Estimates for ideal, clean interfaces

estimated r2SCAN+rVV10 predicts that Pnnm FeP2(010) on P42/mnm MgF2(110) has a work of separation of 0.3 J/m².

estimated r2SCAN+rVV10 predicts that cubic InAs(110)/hexagonal AgCoO2(10-10) has a work of separation of 0.8 J/m².